Estimates, from a fitted model

For each compound: ML-estimated thermal conductivity [W/(m K)]; ML-estimated formation enthalpy per atom [eV/atom]
InGe0.85Si0.15Te3 (R-3, rhombohedral): 0.62, -0.25
Se0.3Te0.7 (P3_221, trigonal): 1.43, -0.04
GeC: 536, 0.12
CaSr2Te2.7Se0.3: 2.58, -1.97
CuCo0.24Sn1.76S4: 1.22, -0.50
Mg6FeP2: 6.0, -0.39
FeSbSe3: 1.80, -0.31
BaAg3S4: 0.66, -0.70